Calculated results with some random noise added

Q: What does approximate HSE06 give for the V_{Ga}–F_{i} complex in hexagonal gallium nitride (remark: v_Ga–F_i(0) can rearrange into a lower defect; v_Ga–F_i can rearrange into a lower defect)?
A: The charge-state transition level (0/+1) referenced to the VBM is 1.73 eV.

Task: estimate the approximate HSE06 result for the S_{O}–Ta_{Hf} complex in monoclinic hafnium oxide (P21/c, no. 14) (remark: the host may rearrange around S_O–Ta_Hf(+7); S_O–Ta_Hf(+7) may not be converged; S_O–Ta_Hf(+5) may not be converged; the host may rearrange around S_O–Ta_Hf(+5); a level of S_O–Ta_Hf may be missing).
Answer: charge-state transition level (+5/+7) under the CBM 4.67 eV

Q: What does approximate HSE06 give for a V_{O} center in HZO (Pc, no. 7) (an ordered alloy)?
A: The charge-state transition level (+1/+2) referenced to the VBM is 3.49 eV.

Task: estimate the approximate HSE06 result for the S_{P}–Sn_{In} complex in zincblende indium phosphide (F-43m, no. 216).
Answer: charge-state transition level (0/+2) referenced to the VBM 1.36 eV

Task: estimate the approximate HSE06 result for the Ga_{Ge}–H_{i} complex in germanium-I.
Answer: pairing energy for Fermi energy at mid-gap (positive if bound) 0.99 eV

Q: What does approximate HSE06 give for the Ge_{Si}–O_{C} complex in 4H-silicon carbide?
A: The charge-state transition level (+1/+2) referenced to the VBM is 2.23 eV.

Q: What does approximate HSE06 give for the Ga_{Ti}–V_{O} complex in rutile (titanium dioxide) (remark: sensitive to the host's soft mode)?
A: The pairing energy for Ga_{Ti}^-1 + V_{O}^+2 -> (Ga_{Ti}-V_{O})^+1 (positive if bound) is 0.24 eV.

Q: What does approximate HSE06 give for the V_{Ge}–H_{i} complex in argutite (germanium dioxide) (remark: v_Ge–H_i can rearrange into a lower defect; v_Ge(-4) may not be converged; v_Ge can rearrange into a lower defect)?
A: The pairing energy for Fermi energy at the conduction band edge (positive if bound) is 3.46 eV.

Q: What does approximate HSE06 give for the N_{O}–Li_{i} complex in B4 zinc oxide?
A: The pairing energy for N_{O}^-1 + Li_{i}^+1 -> (N_{O}-Li_{i})^0 (positive if bound) is 0.95 eV.

Q: What does approximate HSE06 give for the Mg_{B}–H_{i} complex in zincblende boron nitride?
A: The pairing energy for Mg_{B}^-1 + H_{i}^-1 -> (Mg_{B}-H_{i})^-2 (positive if bound) is 0.11 eV.

Task: estimate the approximate HSE06 result for Zn on Si's site next to interstitial F in diamond cubic Si (Fd-3m).
Answer: pairing energy for Fermi energy at the conduction band edge (positive if bound) 0.95 eV

Q: What does approximate HSE06 give for the Mg_{Al}–Zr_{Al} complex in α-alumina?
A: The pairing energy for Mg_{Al}^-1 + Zr_{Al}^0 -> (Mg_{Al}-Zr_{Al})^-1 (positive if bound) is 0.26 eV.

Task: estimate the approximate HSE06 result for the B_{Ga}–Si_{Ga} complex in zincblende gallium arsenide (F-43m, no. 216).
Answer: pairing energy for B_{Ga}^0 + Si_{Ga}^+1 -> (B_{Ga}-Si_{Ga})^+1 (positive if bound) 0.12 eV